ML-r2SCAN+U gives MoCaF₆ (No. 148) a mh* of 17.5 m0.
ML-r2SCAN+rVV10 predicts that the (110) face of SnSb₃ (No. 25) has a specific surface energy of 0.50 J/m².
ML-r2SCAN+U gives Fe2Ti8O19 (C2/m) a bulk modulus K of 209 GPa.
ML-r²SCAN gives the (001) surface of Sc8N (P2/m) a specific surface energy of 1.25 J/m².
ML-r²SCAN predicts that the Ni₂P/InAlP₂(001) contact has an interfacial energy γ of 0.87 J/m².
ML-r²SCAN gives amorphous Sb-S (38 at.% S, balance Sb) (remark: a learned potential made the glass) a static dielectric constant of 32.1.
ML-r²SCAN gives Hf₆PoPtO₁₆ (No. 25) a static dielectric constant ε0 of 42.0.
ML-r2SCAN+rVV10 gives amorphous Ti-doped SiO₂ (22 cation % Ti) (remark: a learned potential made the glass) a formation energy per atom of -3.02 eV per atom.